Surrogate-model predictions

Compound & Functional & Remark & Result \\
\hline
WO$_3$(001) [P4/nmm] covered by Sb$_2$Te$_3$(0001) [R-3m] & surrogate r2SCAN+rVV10 & - & interface separation energy 0.28 J m-2 \\
HfSi(001) [Pnma] covered by Fe(110) [Im-3m] & surrogate r2SCAN+rVV10 & - & interface separation energy 3.37 J m-2 \\
PmPo(100) [Fm-3m] covered by Cs(100) [Im-3m] & surrogate r2SCAN+rVV10 & - & interface separation energy 0.46 J m-2 \\
AlGaAs$_2$(100) [P-4m2] [zincblende (110)] covered by MgGeP$_2$(001) [I-42d] & surrogate r2SCAN+rVV10 & - & interface separation energy 1.57 J m-2 \\
P63/mmc Tm(10-11) on R-3m RbNdO2(0001) & surrogate r2SCAN+rVV10 & this method failed a lab check: work of separation & interface separation energy 0.42 J m-2 \\
BeO(11-20) [P6$_3$mc] covered by PrBr$_3$(11-20) [P6$_3$/m] & surrogate r2SCAN+rVV10 & - & interface separation energy 0.19 J m-2 \\
Sb(0001) on LiF(001) (rock salt structure) & surrogate r2SCAN+rVV10 & this method failed a lab check: a work of adhesion's change between two substrates & work of interfacial separation per unit area 0.24 J m-2 \\
Fm-3m Au(110) on P63/mmc SrCuAs(10-10) & surrogate r2SCAN+rVV10 & this method failed a lab check: work of separation & interface separation energy 1.87 J m-2 \\
BeSe(111)A [F-43m] covered by GaSe(0001) [P-6m2] & surrogate r2SCAN+rVV10 & - & interface separation energy 0.32 J m-2 \\
Pm-3n W(110) on P21/c MoO2(10-1) & surrogate r2SCAN+rVV10 & - & interface separation energy 3.04 J m-2 \\
MgTa$_2$O$_6$(100) [P4$_2$/mnm] covered by CaSe(100) [Fm-3m] & surrogate r2SCAN+rVV10 & - & interface separation energy 0.49 J m-2 \\
Im-3m Ir3Ge7(110) on Fm-3m Mg2Ge(110) & surrogate r2SCAN+rVV10 & this method failed a lab check: work of separation & interface separation energy 1.87 J m-2 \\